V<sub>12</sub>RhPt<sub>3</sub> [Pmmm, no. 47] was studied in ML-DFT-r2SCAN, where its plasma frequency ω<sub>p</sub> equals 2.44 eV. SmBi<sub>2</sub>O<sub>4</sub>I [P4/mmm, no. 123] (300 K) was studied in ML-DFT-r2SCAN, where its phonon thermal conductivity of the isotopically pure crystal equals 5.6 W/m-K. Within ML-r2SCAN+rVV10, CdAl<sub>2</sub>Se<sub>4</sub> (cadmium aluminum selenide) [I-42m, no. 121] (remark: without LO-TO splitting) is found to have a highest phonon wavenumber at q = 0 (without LO–TO splitting) of 396 cm-1. amorphous 70.9In<sub>2</sub>O<sub>3</sub>·22.2TiO<sub>2</sub>·6.8ZrO<sub>2</sub> was studied in ML-r2SCAN+rVV10 (remark: a learned potential made the glass), where its mass density ρ<sub>m</sub> equals 6.48 g cm⁻³. BaPdO<sub>3</sub> [Cmcm, no. 63] was studied in ML-DFT-HSE06, where its ε<sub>∞</sub> equals 5.95. Ga<sub>2</sub>SeS<sub>4</sub> [P-3m1, no. 164] was studied in ML-r2SCAN+D4, where its ΔH<sub>f</sub> equals -0.47 eV per atom. Within ML-DFT-r2SCAN, the Mo<sub>3</sub>Y/amorphous Al<sub>2</sub>O<sub>3</sub> interface (remark: a learned potential made the glass; this method failed a lab check) is found to have an effective work function of 3.48 eV. Zr<sub>2</sub>ZnAl [Cmmm, no. 65] was studied in an ML model of the bands' velocities (r2SCAN, with PBEsol's spin-orbit correction), where its Drude plasma frequency calculated with r2SCAN equals 4.15 eV. Pd<sub>2</sub>Pt<sub>3</sub>Zn [Fddd, no. 70] was studied in ML-DFT-r2SCAN, where its plasma frequency ω<sub>p</sub> equals 3.84 eV. CaVSn<sub>3</sub>Pt<sub>9</sub>O<sub>26</sub> [R3m, no. 160] was studied in ML-DFT-r2SCAN, where its effective hole mass equals 13.1 m0. orthorhombic InS(101) with a cubic K<sub>2</sub>O(111) overlayer was studied in ML-r2SCAN+rVV10 with HSE06 band edges, where its VBO (film relative to the substrate) equals -0.07 eV. ScAlTeO<sub>6</sub> [P-31c, no. 163] was studied in ML-G0W0 with spin-orbit coupling, where its predicted bandgap energy equals 6.23 eV.